ML estimates for materials that may not exist (not simulated directly)

* V15Co6Pt2Au8 (space group R3m): ML-r2SCAN real dielectric function ε1(633 nm) 1
* monoclinic Sc10Ge30Pd2Rh3 (space group P21/m): ML-r2SCAN real dielectric function ε1(633 nm) 0
* monoclinic Ca2Ir2AlSn3 (space group Cm): ML-r2SCAN real dielectric function ε1(633 nm) 0
* rhombohedral La2Zr2Zn11GePd4 (space group R-3): ML-r2SCAN real dielectric function ε1(633 nm) -3
* orthorhombic Hf3GeN (space group Cmcm): ML-r2SCAN real dielectric function ε1(633 nm) 2
* Y3Sc3VP8 (space group R-3m): ML-r2SCAN real dielectric function ε1(633 nm) 7
* tetragonal BaGa6Al (space group P4/mmm): ML-r2SCAN real dielectric function ε1(633 nm) -4
* tetragonal Sc4SnZn5 (space group P4/mmm): ML-r2SCAN real dielectric function ε1(633 nm) 0
* Tb2PtGa6 (space group P-3m1): ML-r2SCAN real dielectric function ε1(633 nm) -4
* Mg4In (space group R32): ML-r2SCAN real dielectric function ε1(633 nm) -36
* ZrCo4Au (space group F-43m): ML-r2SCAN real dielectric function ε1(633 nm) -4
* YNiGa4 (space group P-62m): ML-r2SCAN real dielectric function ε1(633 nm) -2